Surrogate-model predictions

Cu2ZnGeSe4 (001) [I-42m] covered by Cr5B3 (101) [I4/mcm]
functional: ML-estimated r2SCAN+rVV10
remark: this method failed a lab check: work of separation
work of separation: 2.67 J m-2

KAuO2 (010) [Pmmm] covered by NiSb (10-11) [P6_3/mmc]
functional: ML-estimated r2SCAN+rVV10
remark: this method failed a lab check: work of separation
work of separation: 0.64 J m-2

Pd3Te2 (010) [Cmcm] covered by Nb3Si2 (100) [P4/mbm]
functional: ML-estimated r2SCAN+rVV10
work of separation: 3.42 J m-2

ScTe (10-13) [P6_3/mmc] covered by Rh (110) [Fm-3m]
functional: ML-estimated r2SCAN+rVV10
work of separation: 3.78 J m-2

TaSi2 (0001) [P6_422] covered by PdCoO2 (0001) [R-3m]
functional: ML-estimated r2SCAN+rVV10
work of separation: 5.75 J m-2

Pm-3m YZn(111) on Fd-3m ZnGa2O4(100)
functional: ML-estimated r2SCAN+rVV10
remark: this method failed a lab check: work of separation
work of separation: 3.32 J m-2

Ag (111) [Fm-3m] covered by Nb4O5 (100) [P4_2/nmc]
functional: ML-estimated r2SCAN+rVV10
work of separation: 1.95 J m-2

BaAg5 (0001) [P6/mmm] covered by FeCo (110) [Pm-3m]
functional: ML-estimated r2SCAN+rVV10
work of separation: 2.43 J m-2